Task: estimate the ML-r2SCAN+U result for Co2AsV3O8 (#12).
Answer: predicted least direct gap 0.88 eV

Task: estimate the ML-DFT (r2SCAN) result for NaYBeF6 (#11).
Answer: predicted least direct gap 8.34 eV

Task: estimate the ML-hybrid DFT (HSE06) result for Hg10H9NO2 (#2).
Answer: predicted least direct gap 1.53 eV

Q: What does ML-hybrid DFT (HSE06) give for Na2HgSiS4 (#82)?
A: The predicted least direct gap is 3.37 eV.